formula & space group & functional & enthalpy of formation [eV atom⁻¹] \\
\hline
Ni2PdCu3 & R-3m & ML-r2SCAN meta-GGA & 0.03 \\
Y3RhAl3Zn2 & P-62m & ML-r2SCAN meta-GGA & -0.67 \\
Li10Rh10S19 & Imm2 & ML-r2SCAN meta-GGA & -0.94 \\
NbPd4Au & C2/m & ML-r2SCAN meta-GGA & -0.30 \\
Y24MnGe18BN12 & F-43m & ML-r2SCAN meta-GGA & -1.19 \\
Hf21Mn14Fe11Pt5Au & Pmm2 & ML-r2SCAN meta-GGA & -0.36 \\
RaNb2O6 & P-31m & ML-HSE06 hybrid DFT & -2.95 \\
Ge3Ga5 & Cmmm & ML-r2SCAN meta-GGA & 0.16 \\